Q: What does ML-r²SCAN give for the Ag_Mn–Mn_Ag double antisite in Ag3MnSc2 in No. 194 (charge: 0)?
A: The close anti-site pair energy is -0.07 eV.

Task: estimate the ML-r²SCAN result for IrMnRhTa in No. 216.
Answer: shear modulus G 58 GPa

Q: What does ML-r²SCAN give for HfRu2 in No. 63?
A: The intraband plasma frequency is 4.26 eV.

Q: What does ML-r2SCAN with HSE06 band edges give for F vacancy in InBF4 in Pnma (in the growth that favours it most) (remark: further charges may be stable)?
A: The defect formation enthalpy with the Fermi energy at midgap is 1.45 eV.

Task: estimate the ML-r2SCAN+rVV10 result for the tetragonal TiGa3(112)/cubic PbSe(100) interface (remark: this method failed a lab check).
Answer: interface separation energy 1.01 J m⁻²

Task: estimate the ML-r²SCAN result for Bi3HfZn8 in No. 156.
Answer: intraband plasma frequency 3.59 eV

Task: estimate the ML-r2SCAN with HSE06 band edges result for AlN(000-1) covered by Sn (remark: this method failed a lab check).
Answer: barrier height ΦBn 2.94 eV

Task: estimate the ML-r2SCAN+rVV10 with HSE06 band edges result for tetragonal CdZnTe2(100) [zincblende (110)] on cubic PbTiO3(100).
Answer: VBO (film relative to the substrate) 1.55 eV